These calculated values have been blurred a little, so none is exact

compound & symmetry & system & functional & result \\
\hline
rutile GeO2 & P42/mnm & As on Ge's site next to F on O's site & approximate HSE06 & binding energy (positive if they attract) (between neutral defects) 1.31 eV \\
corundum (Al$_2$O$_3$) & - & La$_\text{Al}$-O$_\text{i}$ complex & approximate HSE06 & binding energy (positive if they attract) (La_Al(0) + O_i(+1) → La_Al–O_i(+1)) 0.49 eV \\